| compound | space group | functional | result |
|---|---|---|---|
| SrAuSb2 | Cmcm, No. 63 | ML-DFT (r2SCAN) | Debye temperature T_D 155 K |
| Hg2InB2AlS8 | P2, No. 3 | ML-HSE06+D3 | predicted minimum direct energy gap 2.72 eV |
| Mg3Ni7Ga2 | R-3m | ML-DFT (r2SCAN) | interband ε_2 at 3 eV 9.2 |
| CaSe2 | I4/mmm, No. 139 | ML-r²SCAN+rVV10 | speed of longitudinal sound waves 4.38 km s⁻¹ |